A machine-learned model estimated all of the following values to approximate the stated functional; they are not calculations or measurements. Some random noise has been added.

For Ta occupying one In site with the Al_i defect as its nearest neighbour in InP (F-43m) (remark: all defects neutral), ML-estimated HSE06 gives the defect-defect binding energy as 0.8 eV.
In the case of an interstitial Li atom as a nearest neighbour of B occupying one Ge site in Ge (Fd-3m), the neutral complex binding energy from ML-estimated HSE06 is 1.2 eV.
For the pair binding strength (energy by which the neutral pair lies below its separate neutral constituents) for the nearest-neighbour pair of interstitial Pt and a single Nb interstitial in Ga2O3 (C2/m), the ML-estimated HSE06 value is about 0.72 eV.
ML-estimated r2SCAN puts the dopant segregation energy (positive if the dopant prefers the semiconductor interior to every interface site) for substitutional Al on the Si site at the interface of ErSi (CrB type) on Si(110) (remark: an idealized interface) at about -0.7 eV.
The entry for Ga occupying one Si site immediately neighbouring interstitial Cu in SiGe (F-43m) records the ML-estimated HSE06 defect-pair binding energy (all species neutral, positive for attraction) as 1.3 eV.
In this work, the work of separation (relaxed separated slabs minus the joined interface, per unit area, with the impurity on its preferred side) for Al(111)/β-silicon nitride-type Si3N4(10-10) with B at a dose of 1.1e15 cm^-2 between film and substrate (remark: not checked against measurements) at the ML-estimated r2SCAN level is 1.6 J/m².
The ML-estimated r2SCAN value of the segregation energy per dopant atom for C on a host lattice site at the plane of contact between K and Si(111) (remark: an idealized interface) is -0.89 eV.
For the Tl(0001)/MoSi2(001) (molybdenum disilicide structure) stack with 1.44 ML of Cl between the layers (remark: not checked against measurements), ML-estimated r2SCAN gives the impurity-modified work of separation as about 0.3 J/m2.
Q: What is the ML-estimated r2SCAN interfacial segregation energy for the TiSi2/Ge(110) interface with a single Ag interstitial (remark: an idealized interface)? A: -2.2 eV.
As for the Nb interstitial at the plane of contact between amorphous HfO2 and Si3Ge(001) (remark: an idealized interface; a learned potential made the glass), the segregation energy (dopant energy at the best interface site minus that inside the semiconductor) with ML-estimated r2SCAN comes out at -1.0 eV.
For the Rh(111)/monoclinic tungsten trioxide-type WO3(010) interface with 9.0 atoms/nm² of C (remark: not checked against measurements), the separation energy per unit area (after relaxation, impurity kept on the side that minimizes the energy) at the ML-estimated r2SCAN level of theory is 0.48 J/m².
